A machine-learned model estimated all of the following values to approximate the stated functional; they are not calculations or measurements. Some random noise has been added.

In the ML-predicted r2SCAN description of Pt(001) deposited over Ti at a dose of 3.1e14 cm^-2 on tetragonal zirconia-type ZrO2(001) (remark: not checked against measurements), the work of adhesion (energy per area to part the interface into relaxed surfaces, leaving the impurity where the energy is lower) is about 1.4 J/m².
The ML-predicted HSE06 value of the pairwise binding energy for a pair of adjacent defects in AlN comprising an extra Ru atom between lattice sites and one Si atom in place of a host Al atom (remark: all defects neutral) is about 1.0 eV.
Here the interface segregation energy (lowest-energy interface site minus semiconductor bulk site) for NiAs2 on Si(001) with Zn at an interstitial site at the interface (remark: an idealized interface) is given by ML-predicted r2SCAN as -2.3 eV.
Q: What is the ML-predicted r2SCAN impurity-modified work of separation for CoAl(110) in contact with C54-type TiSi2(001) across an interface containing 1.3e15 N atoms per square centimetre (remark: not checked against measurements)? A: about 1.36 J/m2.
With the ML-predicted r2SCAN functional, the segregation energy (minimum dopant energy over interface sites minus its energy within the semiconductor) for Te on a host lattice site at the buried interface of Pb (fcc)-covered Si(111) (remark: an idealized interface) works out to -2.18 eV.
For the Te_Si substitutional defect at the interface of Si(110) with an overlayer of Sr (remark: an idealized interface), the ML-predicted r2SCAN dopant segregation energy is about -4.5 eV.
For the Mo(110)/C-ended W2C(110) (ζ-Fe2N structure) interface with H at a coverage of 3/4 ML (remark: not checked against measurements), we find the ML-predicted r2SCAN separation energy per unit area (after relaxation, impurity kept on the side that minimizes the energy) to be 2.5 J/m2.
System: the Bi_N substitutional defect immediately neighbouring Ba occupying one Si site in Si3N4; functional: ML-predicted HSE06; pairing energy (isolated neutral defects minus neutral pair, positive if bound): about 2.86 eV.
Our ML-predicted r2SCAN estimate of the solute segregation energy (energy with the dopant at its preferred interface site less that with it in the semiconductor) for an extra W atom between lattice sites at the junction of ZrSi2 and Ge(111) (remark: an idealized interface) is -2.8 eV.
Applied to the nearest-neighbour configuration of the Cr_Ga substitutional defect and the Au_In substitutional defect in In0.5Ga0.5As, with In and Ga in alternate (001) planes (the real alloy is mostly random), ML-predicted HSE06 gives the neutral-pair binding energy as 0.0 eV.
ML-predicted HSE06 | a complex of one vacancy and one Al and three S on adjoining lattice sites in silicon | total complex binding energy (summed formation energies of the neutral constituents minus that of the neutral cluster) | 9.1 eV
The value we adopt for the ML-predicted HSE06 vacancy-dopant cluster binding energy (amount by which the neutral cluster lies below all its isolated neutral parts) of a vacant site bordered by one Ga and three Sb in substitutional positions in germanium is 5.1 eV.
In the ML-predicted r2SCAN description of a single Zn interstitial at the interface that SiGe(110) forms with Gd3Si5 (AlB2 type with ordered vacancies) (remark: an idealized interface), the interfacial segregation energy (energy at the preferred interface site, taking the semiconductor interior as zero) is -3.0 eV.
Q: What is the ML-predicted r2SCAN segregation energy (minimum dopant energy over interface sites minus its energy within the semiconductor) for one In atom in place of a host Si atom at the boundary between Si(001) and a film of Ti3Au (remark: an idealized interface)? A: -1.4 eV.
Evaluating the relaxed work of separation for an overlayer of Sn(100) on MoN(0001) (δ-MoN structure) with 1.1e15 atoms/cm² of H at the buried interface (remark: this method has passed no lab check, and failed one on pairs that react) with ML-predicted r2SCAN+rVV10 gives about 0.8 J/m2.
Turning to one Sr atom in place of a host Cd atom and the O-on-Te substitution in adjacent positions in the CdTe lattice, the ML-predicted HSE06 binding energy (separated minus paired, all defects neutral) amounts to 1.06 eV.
For substitutional Te in the interfacial region of amorphous ScTaO4/Si(001) (remark: an idealized interface; a learned potential made the glass), ML-predicted r2SCAN gives the interface segregation energy as about -2.22 eV.
Next is Si2N2O (Cmc21) containing one Ca atom in place of a host Si atom and an extra Cl atom between lattice sites as nearest neighbours, where ML-predicted HSE06 puts the pair dissociation energy (energy needed to split the neutral pair into isolated neutral defects) at 2.15 eV.
